Estimated by a model fitted to DFT

ML-predicted r2SCAN+rVV10 run on fluorite-type PtIn2(111)/cubic ZrC(100) stack finished: ideal work of separation (W_sep) = 1.47 J m-2